# Learned estimates of DFT results

| crystal | symmetry | functional | result |
|---|---|---|---|
| Ca2LuMoO6 | P21/c | ML-r2SCAN+U | predicted gap slope with log volume 1.05 eV |
| Ra2GaLuO6 | Fm-3m, cubic | ML-DFT-r2SCAN | absorption of a small sphere in water (700 to 1350 nm) 23.2 μm²/μm³ |